Formula, Functional, Remark, n-type barrier height [eV]
tetragonal Ni3P(101) deposited on monoclinic Ga4GeO8(20-1), ML-r²SCAN+rVV10 with HSE06 band edges, this method failed a lab check, 0.1
P-62m Pt2Ge(10-10) on P21/c Ba2TiO4(10-1), ML-r²SCAN+rVV10 with HSE06 band edges, this method failed a lab check, 2.7
Pm-3m YAg(110) on Pnma BaSi2O5(100), ML-r²SCAN+rVV10 with HSE06 band edges, this method failed a lab check, 0.7
cubic Au(100) deposited on orthorhombic AlInN2(010) [wurtzite (10-10)], ML-r²SCAN+rVV10 with HSE06 band edges, this method failed a lab check, 1.1
orthorhombic PtGe(101) deposited on rhombohedral Ba3W2O9(01-12), ML-r²SCAN+rVV10 with HSE06 band edges, this method failed a lab check, 1.5
"P63/mmc Ti3Al(0001) on F-43m AlSb(111)B, fit 2", ML-r²SCAN+rVV10 with HSE06 band edges, this method failed a lab check, 1.1
cubic YP(100) deposited on SnSe(010) (Cmcm), ML-r²SCAN+rVV10 with HSE06 band edges, this method failed a lab check, 0.3
tetragonal Fe2B(101) deposited on tetragonal AlInP2(001) [zincblende (100)], ML-r²SCAN+rVV10 with HSE06 band edges, this method failed a lab check, 1.1
tetragonal FePt(001) deposited on trigonal BaMg2As2(0001), ML-r²SCAN+rVV10 with HSE06 band edges, this method failed a lab check, 0.3
orthorhombic LaRh(010) deposited on tetragonal La2O2Te(103), ML-r²SCAN+rVV10 with HSE06 band edges, this method failed a lab check, 1.0
Fm-3m Au(111) on P-3m1 CaCd2Sb2(10-11), ML-r²SCAN+rVV10 with HSE06 band edges, this method failed a lab check, 0.6
"orthorhombic Ni2Si(001) deposited on tetragonal ZnSiAs2(100), coincidence cell 2", ML-r²SCAN+rVV10 with HSE06 band edges, this method failed a lab check, 1.3
P63/mmc Cr2AlC(0001) on R-3m Bi2Te2Se(0001), ML-r²SCAN+rVV10 with HSE06 band edges, this method failed a lab check, -0.7
F-43m NiMnSb(111) on P21/c Pb2O3(10-1), ML-r²SCAN+rVV10 with HSE06 band edges, this method failed a lab check, 0.3
hexagonal Yb3Si5(10-10) deposited on tetragonal InGaAs2(112) [zincblende (110)], ML-r²SCAN+rVV10 with HSE06 band edges, this method failed a lab check, 0.1
cubic NbRh3(110) deposited on orthorhombic ZrGeTe4(010), ML-r²SCAN+rVV10 with HSE06 band edges, this method failed a lab check, 0.3